Surrogate-model predictions

{"compound": "germanium", "system": "As on Ge's site next to Cl on Ge's site", "method": "estimated HSE06", "equilibrium binding energy at the valence band's top [eV]": 0.36}
{"compound": "HfZrO4", "space_group": "Pc", "system": "P_Zr-Sc_Hf pair, an ordered alloy", "method": "estimated HSE06", "neutral binding energy [eV]": 4.27}